Surrogate-model predictions for real and hypothetical materials (not first-principles results):

| formula | space group | method | valence spin splitting coefficient α [eV Å] |
|---|---|---|---|
| CdSb$_{2}$ | P4$_{1}$2$_{1}$2 | ML-r2SCAN + SOC | 0.2839 |
| ThO3 | P-1 | ML-r2SCAN + SOC | 0.0000 |
| Se$_{12}$H$_{13}$N$_{5}$V$_{2}$S | P$\bar{1}$ | ML-r2SCAN + SOC | 0.0000 |
| Na$_{3}$Te$_{2}$F$_{2}$ | C2/m | ML-r2SCAN + SOC | 0.0000 |